{"compound": "Re(0001) on BaWO4(101) (scheelite structure)", "method": "ML-r²SCAN+rVV10 with HSE06 band edges", "electron barrier [eV]": 2.06}
{"compound": "interface between Rh(001) and SnO2(110)", "method": "ML-r²SCAN+rVV10 with HSE06 band edges", "electron barrier [eV]": 0.10}
{"compound": "interface between Sr(001) and BaWO4(101)", "method": "ML-r²SCAN+rVV10 with HSE06 band edges", "electron barrier [eV]": 0.74}
{"compound": "interface between TiAl(101) and BeO(11−20)", "method": "ML-r²SCAN+rVV10 with HSE06 band edges", "electron barrier [eV]": 4.72}